Properties predicted by machine learning.

Mn3Ca8Na4SiP10 (#146), interstitial H (H_i)
functional: ML-r2SCAN with HSE06 band edges
remark: further charges may be stable
ε(0/-1) − Ev: 1.00 eV

ZrNbC (I4/mmm), (001) surface
functional: ML-DFT (PBEsol)
electron work function: 3.25 eV

MgF2(110)/RuAl2(111) heterointerface, fit 3
functional: ML-r2SCAN+rVV10 with HSE06 band edges
valence band offset of MgF2 with respect to RuAl2: -7.25 eV

GaIn5Mg2B2 (#127), (Ga_Mg + Mg_Ga) defect complex, charge: 0
functional: ML-DFT (r2SCAN)
formation energy of a close antisite pair: 0.46 eV